- R-3m RbDyO2(10-11) on I-42d ZnGeAs2(110): ML-r²SCAN+rVV10 interface dipole -3.1 eV
- P6/mmm ThNi2(10-11) on F-43m BN(110): ML-r²SCAN+rVV10 interface dipole -1.7 eV
- KNdS2 (10-14) (R-3m)/InSb (100) (F-43m) interface: ML-r²SCAN+rVV10 interface dipole -1.2 eV
- AlWO4 (20-1) (C2/m)/6H SiC (0001)B interface: ML-r²SCAN+rVV10 interface dipole 0.6 eV